Surrogate-model predictions

{"formula": "crystalline InGaZnO4, with Ga and Zn ordered in rows", "case": "Ag occupying one In site adjacent to a single Nb atom replacing Zn", "xc": "ML-predicted HSE06", "energy lowering upon pairing, Ag_In(-2) + Nb_Zn(+3) → Ag_In–Nb_Zn(+1) [eV]": 1.97}
{"formula": "zinc-blende BAs", "case": "substitutional P on the B sublattice next to Zr on the B site", "xc": "ML-estimated HSE06", "binding energy (positive if they attract) (Fermi level at the conduction band's bottom) [eV]": 0.32}
{"formula": "Sc2O3", "sg": "Ia-3", "case": "Ge_i(+2), bixbyite", "xc": "ML-predicted HSE06", "rate-limiting migration barrier [eV]": 1.68}
{"formula": "zinc-blende GaAs", "case": "Cu at a site normally held by Ga paired with La occupying one Ga site at nearest-neighbour distance", "xc": "surrogate HSE06", "neutral-state association energy [eV]": 0.25}
{"formula": "La2O3", "sg": "P-3m1", "case": "O-site I with an adjacent O vacancy in charge state -1, hexagonal", "xc": "surrogate HSE06", "long-range migration barrier [eV]": 3.32}
{"formula": "α-Al2O3", "case": "Zr_Al substitution beside Fe at an Al site", "xc": "surrogate HSE06", "binding energy (positive if they attract) (Fermi level at mid-gap) [eV]": 0.82}
{"formula": "Hf0.5Zr0.5O2 in hafnia's polar orthorhombic form, with Hf and Zr in alternate (001) planes", "case": "Si occupying one Hf site and Cd substituting for Hf side by side", "xc": "ML-predicted HSE06", "remark": "shallow levels aren't counted", "-2/-4 transition level relative to the CBM (downward) [eV]": 0.29}
{"formula": "monoclinic ZrO2", "sg": "P21/c", "case": "S substituting for O as a nearest neighbour of substitutional Sr on the Zr site", "xc": "estimated HSE06", "binding energy (positive if they attract) (between neutral defects) [eV]": 2.78}
{"formula": "4H-SiC", "sg": "P63mc", "case": "complex of an extra, interstitial Cr atom and a N interstitial", "xc": "estimated HSE06", "energy released by the reaction Cr_i(+2) + N_i(0) → Cr_i–N_i(+2) [eV]": 1.67}
{"formula": "YF3", "sg": "Pnma", "case": "interstitial B diffusion, orthorhombic, charge +3", "xc": "ML-estimated r2SCAN", "migration barrier [eV]": 1.01}
{"formula": "germanium", "case": "complex of Bi in place of one Ge atom and an extra, interstitial Li atom", "xc": "estimated HSE06", "charge-neutral pair binding energy [eV]": 0.06}
{"formula": "fluorite CeO2", "case": "nearest-neighbor pair of W replacing a Ce atom and Sr substituting for Ce", "xc": "ML-HSE06", "binding energy when E_F lies at mid-gap [eV]": 0.89}
{"formula": "α-quartz SiO2", "case": "As_Si-Be_i pair", "xc": "ML-HSE06", "binding energy of the +3 complex [eV]": -2.18}
{"formula": "bulk 2H-MoS2", "case": "Lu-on-Mo substitution adjacent to Si occupying one S site", "xc": "ML-estimated HSE06", "remark": "shallow levels aren't counted", "thermodynamic charge transition level (+1/0) from the valence band [eV]": 0.22}
{"formula": "rhombohedral LaAlO3", "case": "interstitially diffusing Fe in charge state +3", "xc": "ML-predicted r2SCAN", "rate-limiting migration barrier [eV]": 2.04}
{"formula": "cubic InP", "sg": "F-43m", "case": "complex of an I_P substitution and an In vacancy", "xc": "surrogate HSE06", "binding energy associated with I_P(+2) + v_In(-3) → I_P–v_In(-1) [eV]": 2.77}